CeLaO$_3$ (Pnma) by ML-DFT (r2SCAN) → average phonon wavenumber 245 cm^-1
BeNi2As (Cmcm) by ML-DFT (r2SCAN) → imaginary permittivity ε″ at 633 nm 17.3